A fitted model's guesses for real and hypothetical materials:

ML-r2SCAN on a learned potential's paths predicts that Pt(i) diffusion in ScZrPt [Pnma] (path: the easiest) has a migration barrier E_m of 1.15 eV.
ML-HSE06 on a learned potential's paths gives migration of the N vacancy in C22H16N2O12 [P-1] (ion charge: 2, path: the easiest) a migration barrier E_m of 1.36 eV.
ML-r2SCAN+rVV10 on a learned potential's paths predicts that Cd migration by the interstitial mechanism in CdZnTe2 [P-4m2] (charge: 2, path: the easiest) has a migration barrier E_m of 0.42 eV.
ML-r2SCAN on a learned potential's paths predicts that Au migration by the interstitial mechanism in Hf4AuGaN2 [P-6m2] (path: the easiest) has a migration barrier E_m of 0.35 eV.
ML-HSE06 on a learned potential's paths predicts that F(i) diffusion in BiIrF8 [P21/m] (ion charge: -1, path: the easiest) has a migration barrier E_m of 0.48 eV.
ML-r2SCAN on a learned potential's paths gives Sr migration by the interstitial mechanism in SrTa2O6 [Pnma] (charge: 2, path: the easiest) a migration barrier E_m of 3.77 eV.
ML-r2SCAN on a learned potential's paths gives migration of the Ga vacancy in LaV6Ga3C4 [P63/mmc] (path: the easiest) a migration barrier E_m of 0.75 eV.
ML-HSE06 on a learned potential's paths gives migration of the Mn vacancy in MnSe [Pnma] (ion charge: 2, path: the easiest) a migration barrier E_m of 0.63 eV.
ML-r2SCAN on a learned potential's paths gives O migration by the vacancy mechanism in Sr4Zr3GeO12 [I4mm] (charge: -2, path: the easiest) a migration barrier E_m of 0.59 eV.
ML-HSE06 on a learned potential's paths predicts that Sr migration by the vacancy mechanism in SrCO3 [Pnma] (charge: 2, path: the easiest) has a migration barrier E_m of 1.32 eV.
ML-r2SCAN on a learned potential's paths predicts that migration of the Ti vacancy in Ti2Cr2O7 [P-1] (ion charge: 1, path: the easiest) has a migration barrier E_m of 2.31 eV.
ML-r2SCAN on a learned potential's paths gives Cu(i) diffusion in CuAuSbTe [R-3m] (path: the easiest) a migration barrier E_m of 0.24 eV.
ML-r2SCAN on a learned potential's paths gives migration of the O vacancy in HfCeO4 [Cmmm] (ion charge: -2, path: the easiest) a migration barrier E_m of 0.72 eV.
ML-r2SCAN+rVV10 on a learned potential's paths predicts that Rh migration by the interstitial mechanism in KRhU2S4 [Cmcm] (path: the easiest) has a migration barrier E_m of 0.70 eV.
ML-HSE06 on a learned potential's paths gives La migration by the interstitial mechanism in La3Y3In2O12 [Ia-3] (charge: 3, path: the easiest) a migration barrier E_m of 1.22 eV.
ML-r2SCAN+rVV10 on a learned potential's paths gives migration of the Sc vacancy in MnScAlS4 [Imma] (ion charge: 2, path: the easiest) a migration barrier E_m of 1.02 eV.
ML-HSE06 on a learned potential's paths predicts that migration of the Cu vacancy in CuPO3 [Pma2] (ion charge: 1, path: the easiest) has a migration barrier E_m of 0.58 eV.
ML-r2SCAN+rVV10 on a learned potential's paths gives Sb(i) diffusion in GaSb [F-43m] (path: the easiest) a migration barrier E_m of 0.32 eV.
ML-r2SCAN on a learned potential's paths predicts that migration of the Fe vacancy in ScFe4As2 [P42/mnm] (path: the easiest) has a migration barrier E_m of 0.81 eV.
ML-r2SCAN on a learned potential's paths predicts that migration of the Pb vacancy in Pb4HfMn3O12 [I4mm] (ion charge: 2, path: the easiest) has a migration barrier E_m of 2.66 eV.
ML-r2SCAN on a learned potential's paths predicts that migration of the As vacancy in V4As3 [Cmcm] (path: the easiest) has a migration barrier E_m of 1.21 eV.
ML-r2SCAN+U on a learned potential's paths predicts that migration of the Na vacancy in Ba3Na8LaCo4O16 [P-1] (ion charge: 2, path: the easiest) has a migration barrier E_m of 0.72 eV.
ML-r2SCAN+rVV10 on a learned potential's paths predicts that migration of the Rb vacancy in RbCu3Se2 [C2/m] (ion charge: 2, path: the easiest) has a migration barrier E_m of 0.52 eV.
ML-r2SCAN on a learned potential's paths predicts that migration of the Cu vacancy in Cu3TaTeSe3 [R3m] (ion charge: 1, path: the easiest) has a migration barrier E_m of 1.04 eV.
ML-r2SCAN on a learned potential's paths gives Ba migration by the interstitial mechanism in BaGa2Sb2 [R-3m] (path: the easiest) a migration barrier E_m of 0.76 eV.
ML-r2SCAN on a learned potential's paths gives Ni migration by the vacancy mechanism in YNi2Si [P6222] (path: the easiest) a migration barrier E_m of 1.22 eV.
ML-r2SCAN on a learned potential's paths predicts that migration of the Ba vacancy in BaSi2S5 [Pnma] (ion charge: 2, path: the easiest) has a migration barrier E_m of 1.13 eV.
ML-HSE06 on a learned potential's paths gives S(i) diffusion in VO(S2O7)(SO4) [P-1] (ion charge: 4, path: the easiest) a migration barrier E_m of 1.02 eV.
ML-r2SCAN on a learned potential's paths predicts that migration of the Al vacancy in Al3CrRh [Cmcm] (path: the easiest) has a migration barrier E_m of 0.50 eV.
ML-r2SCAN on a learned potential's paths predicts that Al(i) diffusion in SbAlGe [P4/nmm] (path: the easiest) has a migration barrier E_m of 0.52 eV.
ML-r2SCAN on a learned potential's paths predicts that interstitial vanadium diffusion in SmMgV [P-62m] (path: the easiest) has a migration barrier E_m of 0.50 eV.
ML-r2SCAN on a learned potential's paths predicts that migration of the Ga vacancy in GaSb3O6 [Cc] (ion charge: 2, path: the easiest) has a migration barrier E_m of 1.27 eV.